Surrogate-model predictions

Calculations on orthorhombic CsS(010) with a cubic InSb(111)A overlayer with ML-predicted r2SCAN+rVV10 yield a work of separation per unit area of 0.4 J m⁻².
Calculations on Pm-3m YMg(100) on C2/m CoGe(110) with ML-predicted r2SCAN+rVV10 yield a work of separation per unit area of 3.19 J m⁻².
With ML-predicted r2SCAN+rVV10, we obtain for hexagonal Mo2GaC(0001) with a cubic BaMoO3(100) overlayer a work of separation per unit area of 3.25 J m⁻².
With ML-predicted r2SCAN+rVV10, we obtain for L12 NbIr3(111) with a hexagonal ZrNi3(0001) overlayer a work of separation per unit area of 5.76 J m⁻².
With ML-predicted r2SCAN+rVV10, we obtain for Pm-3m VRh3(100) on Ima2 Sr2In2O5(100) (remark: this method failed a lab check: work of separation) a work of separation per unit area of 2.83 J m⁻².
Calculations on orthorhombic AlGaN2(100) [wurtzite (11-20)] with an orthorhombic Rh2O3(100) overlayer with ML-predicted r2SCAN+rVV10 yield a work of separation per unit area of 3.81 J m⁻².
Calculations on γ-Sr2GeSe4(100) with a monoclinic HfSe3(10-1) overlayer with ML-predicted r2SCAN+rVV10 yield a work of separation per unit area of 0.41 J m⁻².
With ML-predicted r2SCAN+rVV10, we obtain for hexagonal AlN(11-20) with an α-B6O(01-12) overlayer a work of separation per unit area of 3.79 J m⁻².